These calculated values have been blurred a little, so none is exact

approximate HSE06 run on Ga1 N1, In on the Ga site next to interstitial Be finished: pair binding energy for neutral pair from neutral constituents (positive = bound) = 0.45 eV
approximate HSE06 run on InGaZnO4 in P2/m, Hf on In's site next to Zn on Ga's site, an ordered alloy finished: pair binding energy for (Hf_In–Zn_Ga)^{0} from Hf_In^{+} + Zn_Ga^{-} (positive = bound) = 0.17 eV
approximate HSE06 run on As1 Ga1, Ga-on-As antisite defect next to Zn on the Ga site finished: pair binding energy for neutral pair from neutral constituents (positive = bound) = 0.6 eV
approximate r2SCAN run on In2O3 in Ia-3, La migration by the vacancy mechanism, bixbyite, on In's site, paired with a vacancy of In, charge -3 finished: energy barrier for three-dimensional migration = 2.22 eV
approximate HSE06 run on In1 P1, S on the P site next to S on the P site finished: pair binding energy for neutral pair from neutral constituents (positive = bound) = -0.71 eV
approximate HSE06 run on theta-Al2O3, Hf on the Al site next to interstitial H finished: (−/2−) level relative to the valence band maximum = 7.24 eV
approximate HSE06 run on alpha-quartz SiO2 in P3_221, C on the O site next to interstitial Na (remark: C_O–Na_i(+3) may not be converged; the host may rearrange around C_O–Na_i(+3)) finished: pair binding energy for Fermi energy at the valence band edge (positive = bound) = -1.47 eV
approximate HSE06 run on 4H-SiC in P6_3mc, B on the Si site next to Ga on the Si site finished: pair binding energy for (B_Si–Ga_Si)^{0} from B_Si^{0} + Ga_Si^{0} (positive = bound) = 0.79 eV
approximate HSE06 run on ordered Hf0.5Zr0.5O2 in Pc, Al on the Zr site next to Ta on the Hf site, ordered alloy phase finished: (0/−) level relative to the valence band maximum = 4.99 eV
approximate HSE06 run on diamond cubic Si in Fd-3m, Ga on Si's site next to Ga on Si's site finished: pair binding energy for (Ga_Si–Ga_Si)^{-} from Ga_Si^{-} + Ga_Si^{-} + h⁺ (positive = bound) = 0.54 eV
approximate HSE06 run on β-Ga2O3 in C2/m, Li on Ga's site next to interstitial H finished: pair binding energy for (Li_Ga–H_i)^{+} from Li_Ga^{0} + H_i^{+} (positive = bound) = 0.86 eV
approximate HSE06 run on cubic Y2O3 in Ia-3, vacant Y site next to interstitial H finished: pair binding energy for Fermi energy at mid-gap (positive = bound) = 2.25 eV
approximate r2SCAN run on cuprite Cu2O, interstitial Ag diffusion, neutral charge state, unpaired electrons: 1 (remark: The search reached its limit of time before it had tried every likely hop, so a lower path is likelier than usual; The lowest form's or the saddle's largest moves, in the smaller cell and then in HSE06, add up to over 0.8 Å, so HSE06's value is less sure) finished: energy barrier for three-dimensional migration = 0.62 eV
approximate HSE06 run on monoclinic HfO2 in P2_1/c, Sc on the Hf site next to Zr on the Hf site (remark: the host may rearrange around Sc_Hf(+1)) finished: pair binding energy for (Sc_Hf–Zr_Hf)^{+} from Sc_Hf^{+} + Zr_Hf^{0} (positive = bound) = 0.15 eV
approximate HSE06 run on monoclinic ZrO2 in P21/c, Mg on Zr's site next to a vacancy of O finished: (−/2−) level relative to the valence band maximum = 5.03 eV
approximate HSE06 run on Al1 N1, B on the Al site next to Sc on the Al site finished: pair binding energy for Fermi energy at mid-gap (positive = bound) = -0.14 eV
approximate HSE06 run on CaF2 in Fm-3m, La on Ca's site next to La on Ca's site (remark: the host may rearrange around La_Ca–La_Ca(-1); the host may rearrange around La_Ca–La_Ca(-2)) finished: (−/2−) level relative to the valence band maximum = 9 eV
approximate HSE06 run on A-La2O3, Sr on the La site next to a vacant O site finished: pair binding energy for (Sr_La–Va_O)^{0} from Sr_La^{-} + Va_O^{+} (positive = bound) = 0.17 eV
approximate HSE06 run on Hf1 O4 Si1 in I4_1/amd, P on the Si site next to a vacant O site finished: (3+/+) level relative to the valence band maximum = 2.29 eV
approximate r2SCAN run on orthorhombic YF3, interstitial Li diffusion, 1+ charge state finished: migration barrier height along [0 1 0] = 1.08 eV
approximate HSE06 run on Ge, substitutional Bi next to substitutional P finished: pair binding energy for neutral pair from neutral constituents (positive = bound) = 0.67 eV
approximate HSE06 run on diamond (C), substitutional O next to substitutional O finished: pair binding energy for neutral pair from neutral constituents (positive = bound) = 4.77 eV